Machine-learning estimates, not calculations

[ML-HSE06] crystalline InGaZnO4, with Ga and Zn ordered in rows, complex of As replacing a Ga atom and a Ta atom occupying a Ga site: binding energy (positive if they attract) (Fermi level at the conduction band's bottom) = 0.35 eV
[estimated HSE06] wurtzite ZnO in P63mc, gallium at an oxygen site beside substitutional chlorine on the oxygen sublattice (remark: shallow levels aren't counted): ε(+2/0) − E_V = 1.41 eV
[surrogate HSE06] CdTe, substitutional S on the Te sublattice diffusing with a Te vacancy, q = +2, zinc-blende: migration barrier = 1.15 eV
[ML-HSE06] wurtzite GaN, Hf_Ga-V_N complex: association energy for Hf_Ga(+1) + v_N(-1) → Hf_Ga–v_N(0) = 1.16 eV
[surrogate HSE06] monoclinic ZrO2 in P21/c, defect pair of titanium replacing zirconium and the vanadium interstitial: pairing energy (isolated defects minus complex) for (Ti(Zr)-vanadium(i))^2+ from Ti(Zr)^0 + vanadium(i)^2+ = 0.39 eV
[ML-estimated HSE06] zinc-blende ZnSe in F-43m, Al on Zn's site next to interstitial Na: binding energy for E_F pinned at the conduction band's bottom = -0.39 eV
[ML-predicted HSE06] 4H-SiC in P63mc, Sc on the Si sublattice with As occupying one C site as its nearest neighbour (remark: shallow levels aren't counted): energy of the +1/0 transition above the valence band top = 0.36 eV
[ML-estimated HSE06] Hf0.5Zr0.5O2 in hafnia's polar orthorhombic form, with Hf and Zr in alternate (001) planes, Be atom occupying a Hf site next to a C interstitial: binding energy for Be_Hf(0) + C_i(+4) → Be_Hf–C_i(+4) = 2.67 eV
[estimated HSE06] zircon-type ZrSiO4, first-neighbour pair formed by S occupying one O site and a single Cd atom replacing Zr: binding energy evaluated at mid-gap = 0.53 eV
[ML-predicted HSE06] monoclinic HfO2, Y on Hf's site next to interstitial Co (remark: shallow levels aren't counted): transition level above valence band (+2/+1) = 1.57 eV
[ML-estimated HSE06] c-BN, V_N-Ni_i pair: binding energy for all-neutral constituents = 4.07 eV
[ML-HSE06] diamond (C), Mg_C substitutional defect immediately neighbouring a single Ga atom replacing C: binding energy (positive if they attract) (between neutral defects) = 4.69 eV
[ML-predicted r2SCAN] In2O3 in Ia-3, Fe on In moving with a neighbouring V_In in charge state -1, bixbyite: migration barrier = 2.34 eV
[ML-estimated HSE06] α-Al2O3 in R-3c, B on the Al sublattice with substitutional C on the Al site as its nearest neighbour (remark: shallow levels aren't counted): ε(+1/-1) referenced to the valence band edge = 4.6 eV
[estimated r2SCAN] Ge, Li_Ge–V_Ge pair carrying total charge +1, diamond-cubic: migration barrier = 1.02 eV
[ML-predicted HSE06] β-Si3N4, O interstitial directly beside Be on the Si sublattice: binding energy (positive if they attract) (Be_Si(-2) + O_i(-2) → Be_Si–O_i(-4)) = -1.53 eV
[ML-HSE06] quartz-type GeO2, carbon atom at an interstitial site paired with an extra, interstitial chlorine atom (remark: shallow levels aren't counted): +3/+1 level below the conduction band minimum = 3.92 eV
[ML-estimated HSE06] Si-I, substitutional Co on the Si sublattice next to an extra, interstitial Fe atom: pair binding energy (Co_Si(-1) + Fe_i(0) → Co_Si–Fe_i(-1)) = 0.57 eV
[ML-predicted HSE06] zinc-blende GaSb in F-43m, single Cl interstitial paired with Ti on the Ga sublattice at nearest-neighbour distance: binding energy with pair and constituents neutral = 0.93 eV
[ML-HSE06] litharge-type SnO, Cl at an interstitial site immediately neighbouring substitutional As on the Sn site: binding energy of the neutral pair = 1.08 eV
[ML-r2SCAN] GaP in F-43m, Cu_Ga + V_Ga complex in charge state -5, zinc-blende: migration barrier = 1.95 eV
[ML-HSE06] 2H-MoS2, Sn_Mo substitutional defect and an interstitial Li atom on neighbouring sites: association energy for Sn_Mo(-2) + Li_i(+1) → Sn_Mo–Li_i(-1) = 0.95 eV
[estimated r2SCAN] CaF2 in Fm-3m, vacancy-mediated Ta diffusion, fluorite-type, on Ca's site, paired with a vacancy of Ca, charge -2: energy barrier for diffusion (excluding formation) = 2.38 eV
[ML-estimated HSE06] zinc-blende SiGe, Na replacing a Ge atom paired with a missing Ge atom, an ordered alloy (remark: shallow levels aren't counted): +1/0 level relative to the VBM = 0.05 eV
[ML-estimated r2SCAN] garnet Y3Al5O12, C interstitial with charge -2: migration energy = 1.3 eV
[estimated HSE06] 2H-AlN, oxygen substituting for nitrogen next to tin replacing an aluminum atom: binding energy of the -2 complex = 1.76 eV
[ML-HSE06] rhombohedral LaAlO3 in R-3c, F substituting for O next to Re on the Al sublattice (remark: shallow levels aren't counted): +2/+1 thermodynamic level (from VBM) = 3.89 eV
[ML-estimated HSE06] rutile SnO2, +1 state of Cr interstitial: migration barrier = 0.44 eV
[surrogate HSE06] 2H-WSe2, one In atom in place of a host W atom adjacent to As substituting for Se (remark: shallow levels aren't counted): -2/-3 level relative to the VBM = 1.19 eV
[ML-estimated HSE06] alpha-quartz SiO2 in P3221, Li on the Si sublattice directly beside an extra F atom between lattice sites: binding energy with pair and constituents neutral = 2.45 eV
[ML-estimated r2SCAN] MgO in Fm-3m, migration of interstitial Ti, rock-salt, charge +1: migration barrier = 0.89 eV
[ML-estimated r2SCAN] LiTaO3 in R3c, migration of interstitial Sn, rhombohedral, charge 0: migration barrier = 1.06 eV